A fitted model's guesses for possibly hypothetical materials:

compound  symmetry  method  resistivity–mean free path product along the best axis [×10⁻¹⁶ Ω m²]
Fe3Ta2V  R-3m, no. 166  ML-r2SCAN  15.1
HfCoMg4  Pmma  ML-r2SCAN  17.4